Estimates, from a fitted model

For each compound: ML-estimated fundamental gap [electronvolts]; ML-estimated Hill shear modulus [GPa]; ML-estimated melting point [K]; ML-estimated formation enthalpy [eV/atom]
monoclinic YSe$_{1.2}$S$_{0.8}$ (space group C2/m) 1.5, 30.0, 1552, -1.90
CuInGeTe4 0.75, 17.6, 908, -0.25
chromium lead chloride (CrPb$_{3}$Cl$_{9}$) 2.7, 11.2, 780, -1.29
monoclinic europium bromide (EuBr$_{3}$) (space group C2/m) 2.5, 10.3, 865, -2.02
CS 4.6, 2.69, 217, 0.37
aluminum gallium phosphide (Al$_{0.96}$Ga$_{0.04}$P) 2.5, 48.2, 2204, -0.79
Ge$_{0.1}$Sn$_{0.9}$Se 0.8, 17.4, 931, -0.43
Na$_{0.6}$K$_{0.4}$Ag$_{2}$PS$_{4}$ 2.9, 14.9, 964, -0.57
Na$_{2}$Sc$_{2}$NbTl$_{3}$S$_{8}$ 1.6, 24.8, 1289, -1.35
Li$_{0.14}$H$_{1.86}$PbO$_{3}$ 2.7, 25.8, 793, -1.01
potassium platinum oxide (K$_{2}$PtO$_{2}$) 2.1, 30.8, 1280, -1.27
Li0.2Zn0.8Si1.53Ga0.47N3 4.7, 114, 1913, -1.08
potassium tantalum platinum sulfide (K$_{3}$Ta$_{2}$PtS$_{11}$) 1.8, 11.0, 986, -0.96
Sr2As1.7Sb0.3S5 2.1, 18.1, 1083, -1.20
barium magnesium hafnium sulfide (Ba$_{5.85}$Mg$_{0.15}$Hf$_{5}$S$_{16}$) 1.8, 37.9, 1886, -2.11
AsSe$_{2}$ 1.7, 11.5, 634, -0.11
Ca0.5Zn0.29S0.71Se0.5 (space group P63mc) 2.2, 23.6, 1130, -1.41
Sm₂IBrO₂ 4.5, 24.7, 1663, -3.13
cubic cesium titanium tungsten chloride (Cs$_{2}$Ti$_{0.9}$W$_{0.1}$Cl$_{6}$) (space group Fm$\bar{3}$m) 1.9, 6.3, 831, -2.06
gallium copper selenide (Ga$_{1.73}$Cu$_{0.27}$Se$_{2.5}$) 1.9, 24.2, 1295, -0.73
monoclinic rubidium zinc selenide (Rb$_{2}$Zn$_{3}$Se$_{4}$) (space group P2/c) 3.0, 15.2, 1243, -1.09
Sc2BV3O12 3.2, 39.8, 1565, -2.86
Sr$_{2}$P$_{3}$Se$_{5}$O$_{18}$ 5.0, 26.6, 962, -1.93
thallium cadmium indium selenide (TlCdInSe$_{3}$) 1.7, 13.1, 936, -0.59
barium osmium oxide (Ba$_{2}$Os$_{2}$O$_{7}$) 0.20, 44.3, 1666, -2.01
In$_{0.84}$Te$_{0.6}$S$_{0.4}$ 0.73, 16.3, 953, -0.51
Hg6LuBrO7 2.2, 20.8, 1126, -1.06
Cd2InAgSe4 1.1, 14.7, 1259, -0.58
NdP$_{3}$(PbO$_{4}$)$_{3}$ 4.3, 36.1, 1349, -2.43
Ba$_{3}$Dy$_{1.3}$Nd$_{0.7}$P$_{4}$S$_{16}$ 3.3, 17.1, 1302, -1.39
As$_{4}$Se$_{3}$S$_{3}$ 2.1, 12.5, 594, -0.17
CuGaF4 3.9, 26.5, 917, -2.38